Au2CoLa (Cmcm, orthorhombic) / ML-r²SCAN+rVV10 / bulk modulus K: 99 GPa
MnSi4P5 (P1, triclinic) / ML-r²SCAN / bulk modulus K: 113 GPa
Sc9Zn4SiPd2 (C2) / ML-r²SCAN / bulk modulus K: 83 GPa
Rb3Tl2Zn2Br8Cl (P1) / ML-r²SCAN+rVV10 / bulk modulus K: 15.2 GPa